Predictions of a model fitted to DFT.

When LaIn17Al6O36 in P1 (temperature: 300) is calculated with ML-DFT (r2SCAN), the mean lattice thermal conductivity with one isotope of each element at 300 K by the Boltzmann equation in r2SCAN is 6.6 W/(m K).
When Dy4FeAg2BO10 in I-4 (evaluated at temperature T = 300 K) is calculated with ML-DFT (r2SCAN), the isotopically pure lattice thermal conductivity is 1.94 W/(m K).
We ran ML-r2SCAN+U on AlCrSeO6 in P42nm (at 300 K) and found that its isotopically pure lattice thermal conductivity is 35 W/(m K).
We ran ML-r2SCAN+U on MgNi3O4 in P63mc (evaluated at temperature T = 300 K) and found that its isotopically pure lattice thermal conductivity is 34 W/(m K).
When thallium arsenic selenide in P213 (temperature: 300) is calculated with ML-r2SCAN+rVV10, the mean lattice thermal conductivity with one isotope of each element at 300 K by the Boltzmann equation in r2SCAN is 0.285 W/(m K).
We ran ML-DFT (r2SCAN) on Li2Th2Cu6O11 in P-1 (at 300 K) and found that its isotopically pure lattice thermal conductivity is 3.4 W/(m K).
We ran ML-DFT (r2SCAN) on Bi3InSe6 in Pmna and found that its mean lattice thermal conductivity with one isotope of each element at 300 K by the Boltzmann equation in r2SCAN is 0.64 W/(m K).
We ran ML-r2SCAN+rVV10 on C8H14O6 in P21 (at 300 K) and found that its isotopically pure lattice thermal conductivity is 1.71 W/(m K).
When K2NaAlAs2 in Ibam is calculated with ML-r2SCAN+rVV10, the mean lattice thermal conductivity with one isotope of each element at 300 K by the Boltzmann equation in r2SCAN is 2.53 W/(m K).
When La2HoSc2InO8 in P42/mmc (evaluated at temperature T = 300 K) is calculated with ML-DFT (r2SCAN), the isotopically pure lattice thermal conductivity is 2.54 W/(m K).
We ran ML-DFT (r2SCAN) on KSr4Al3(BO3)6 in R-3 (temperature: 300) and found that its mean lattice thermal conductivity with one isotope of each element at 300 K by the Boltzmann equation in r2SCAN is 2.48 W/(m K).
When NaSrAs in P-62m is calculated with ML-r2SCAN+rVV10, the mean lattice thermal conductivity with one isotope of each element at 300 K by the Boltzmann equation in r2SCAN is 2.87 W/(m K).
We ran ML-r2SCAN+rVV10 on Ag2ZnSiTe2Se2 in Fmm2 and found that its mean lattice thermal conductivity with one isotope of each element at 300 K by the Boltzmann equation in r2SCAN is 0.72 W/(m K).
When Ti2Co2SnTe in P-4m2 (temperature: 300) is calculated with ML-r2SCAN+rVV10, the mean lattice thermal conductivity with one isotope of each element at 300 K by the Boltzmann equation in r2SCAN is 21.4 W/(m K).
When PbTi2O6 in C2/m is calculated with ML-DFT (r2SCAN), the mean lattice thermal conductivity with one isotope of each element at 300 K by the Boltzmann equation in r2SCAN is 6.0 W/(m K).
We ran ML-DFT (r2SCAN) on KSr2Tl3O6 in P-43m (evaluated at temperature T = 300 K) and found that its isotopically pure lattice thermal conductivity is 1.73 W/(m K).
When Be4SeO3 in P-43m (temperature: 300) is calculated with ML-r2SCAN+rVV10, the mean lattice thermal conductivity with one isotope of each element at 300 K by the Boltzmann equation in r2SCAN is 101 W/(m K).
We ran ML-r2SCAN+rVV10 on Cd2MgO3 in Cmc21 (temperature: 300) and found that its mean lattice thermal conductivity with one isotope of each element at 300 K by the Boltzmann equation in r2SCAN is 8.5 W/(m K).
We ran ML-r2SCAN+U on Sn2VO4 in Cm (evaluated at temperature T = 300 K) and found that its isotopically pure lattice thermal conductivity is 3.5 W/(m K).
When Zn2Sn2As3P in C2 is calculated with ML-r2SCAN+rVV10, the mean lattice thermal conductivity with one isotope of each element at 300 K by the Boltzmann equation in r2SCAN is 19.3 W/(m K).
We ran ML-DFT (r2SCAN) on RbNaLiTlF6 in P21/c (at 300 K) and found that its isotopically pure lattice thermal conductivity is 0.86 W/(m K).
When CaGeLaN3 in P21 is calculated with ML-DFT (r2SCAN), the mean lattice thermal conductivity with one isotope of each element at 300 K by the Boltzmann equation in r2SCAN is 3.3 W/(m K).
When CH in P-3m1 (evaluated at temperature T = 300 K) is calculated with ML-r2SCAN+rVV10, the isotopically pure lattice thermal conductivity is 33 W/(m K).
We ran ML-DFT (r2SCAN) on HoNiSb in F-43m (evaluated at temperature T = 300 K) and found that its isotopically pure lattice thermal conductivity is 10.1 W/(m K).
When NaLiNbF7 in P-1 (evaluated at temperature T = 300 K) is calculated with ML-DFT (r2SCAN), the isotopically pure lattice thermal conductivity is 0.89 W/(m K).
We ran ML-DFT (r2SCAN) on ZnNiHg2O4 in Pbcm (temperature: 300) and found that its mean lattice thermal conductivity with one isotope of each element at 300 K by the Boltzmann equation in r2SCAN is 6.0 W/(m K).
We ran ML-DFT (r2SCAN) on TaCN3 in R32 and found that its mean lattice thermal conductivity with one isotope of each element at 300 K by the Boltzmann equation in r2SCAN is 8.4 W/(m K).
When LaSbSiO6 in P-31c (evaluated at temperature T = 300 K) is calculated with ML-DFT (r2SCAN), the isotopically pure lattice thermal conductivity is 8.4 W/(m K).
We ran ML-r2SCAN+rVV10 on Al2Te2S in Cc (evaluated at temperature T = 300 K) and found that its isotopically pure lattice thermal conductivity is 4.4 W/(m K).
We ran ML-DFT (r2SCAN) on HoMg6GaCu9O18 in P-1 (evaluated at temperature T = 300 K) and found that its isotopically pure lattice thermal conductivity is 7.2 W/(m K).
We ran ML-r2SCAN+rVV10 on CaI2 in P-62m (at 300 K) and found that its isotopically pure lattice thermal conductivity is 0.76 W/(m K).
We ran ML-DFT (r2SCAN) on Sr15Si4Sn2N18 in R3m and found that its mean lattice thermal conductivity with one isotope of each element at 300 K by the Boltzmann equation in r2SCAN is 1.57 W/(m K).